Surrogate-model predictions

At the ML-predicted r2SCAN+rVV10 level, Rh(100) on a Cu3TaS4(110) substrate (remark: this method failed a lab check: work of separation) shows a work of separation of 1.97 J/m².
At the ML-predicted r2SCAN+rVV10 level, Hf3AlN(021) on a Pd3S(001) substrate shows a work of separation of 3.91 J/m².